These calculated values have been blurred a little, so none is exact.

Checked the approximate HSE06 E_bind (energy released on pairing) for neutral defects for the F–Zr complex (F_O–Zr_Hf) in monoclinic HfO2 and got about -0.16 eV.
The E_bind (energy released on pairing) for neutral defects for the Si–Zn complex (Si_Ga–Zn_Ga) in beta-Ga2O3 (C2/m), according to approximate HSE06, is about 3.9 eV.
Next is the Ca–La complex (Ca_Hf–La_Hf) in m-HfO2 (remark: the host may rearrange around Ca_Hf–La_Hf(0); the host may rearrange around Ca_Hf(0)), where approximate HSE06 puts the E_bind (energy released on pairing) for neutral defects at 1.36 eV.
Based on approximate HSE06, the E_bind (energy released on pairing) for neutral defects for Zn on Al's site next to a vacancy of Al in alpha-Al2O3 (R-3c) (remark: Zn_Al–v_Al(0) can rearrange into a lower defect; Zn_Al–v_Al can rearrange into a lower defect; v_Al can rearrange into a lower defect) is estimated at about 0.34 eV.
Within the approximate HSE06 approximation, the E_bind (energy released on pairing) for neutral defects for the C–H complex (C_As–H_i) in zincblende GaAs (F-43m) takes the value about 2.27 eV.
Checked the approximate HSE06 E_bind (energy released on pairing) for neutral defects for the Sn–O complex (Sn_Ge–O_i) in zincblende SiGe (ordered alloy) (remark: Sn_Ge–O_i(0) can rearrange into a lower defect; Sn_Ge(0) can rearrange into a lower defect) and got 0.27 eV.
When the Al–Sc complex (Al_Zr–Sc_Hf) in ZrHfO4 (Pc, ordered alloy) (remark: the host may rearrange around Al_Zr–Sc_Hf(0); Al_Zr–Sc_Hf can rearrange into a lower defect) is treated with approximate HSE06, the E_bind (energy released on pairing) for neutral defects is about 0.8 eV.
Approximate HSE06 predicts the E_bind (energy released on pairing) for neutral defects for the Mg–vacancy complex (Mg_In–V_P) in ZB InP to be about 2.37 eV.
In the case of the Zr–Zr complex (Zr_Hf–Zr_Hf) in baddeleyite-type HfO2, the E_bind (energy released on pairing) for neutral defects from approximate HSE06 is -0.4 eV.
At the approximate HSE06 level, the E_bind (energy released on pairing) for neutral defects for the Al–Si complex (Al_Hf–Si_Hf) in ZrHfO4 (Pc, ordered alloy) is about 0.96 eV.
The E_bind (energy released on pairing) for neutral defects for Mg on Al's site next to O on N's site in wurtzite AlN (P63mc), according to approximate HSE06, is 6.2 eV.
The table lists the approximate HSE06 E_bind (energy released on pairing) for neutral defects for the B–Na complex (B_Si–Na_i) in quartz (SiO2) (P3221) as 6.9 eV.
Note on Ti on Hf's site next to a vacancy of O in HfSiO4 (I41/amd): E_bind (energy released on pairing) for neutral defects with approximate HSE06 is about 0.55 eV.
This section concerns Te on P's site next to a vacancy of Ga in zinc-blende GaP (F-43m) (remark: v_Ga can rearrange into a lower defect), whose E_bind (energy released on pairing) for neutral defects in approximate HSE06 is about 3.2 eV.
